Task: estimate the ML-r2SCAN+rVV10 result for 1L-ZrNCl in contact with In(001).
Answer: unrelaxed separation energy per unit area 0.3 J m⁻²

Task: estimate the ML-HSE06 hybrid DFT result for Fe2Ba2O5 (Imma).
Answer: electronic part of the relative permittivity (εel) 4.7